# Surrogate-model predictions for real and hypothetical materials (not simulated directly)

| Crystal | Space group | Functional | Result |
|---|---|---|---|
| La₃Mo₁₁ | Immm, orthorhombic | ML-r2SCAN meta-GGA | longitudinal sound speed 4.70 km/s |
| cubic SnTe(100)/cubic Mg₂Si(111) heterojunction | - | ML-r2SCAN+rVV10 with HSE06 band edges | conduction offset (film less substrate) -0.10 eV |
| Sn₂GeO₆ | Aea2, orthorhombic | ML-r2SCAN meta-GGA | largest clamped film e31f 0.296 C/m² |
| Mg₄Sb₂GeS₁₁ | Cmc2₁, orthorhombic | ML-r2SCAN+rVV10 shifted to the HSE06 gap | onset of direct absorption at 10 per μm 3.24 eV |
| Nb₄AuGeC₂ | P6̄m2, hexagonal | ML-r2SCAN meta-GGA | reflectance (650 nm) 55.0 % |
| Sr₂GeSe₄ | P2₁, monoclinic | ML-r2SCAN+rVV10 | net moment 0.000 μB/atom |
| Lu₄C₂I₃ | P3̄m1, trigonal | ML-r2SCAN+rVV10 | colour CIELAB (L*) 58.6 |
| Y₂RhAl₄In₂ | P4/nmm, tetragonal | ML-r2SCAN meta-GGA | universal anisotropy index 0.157 |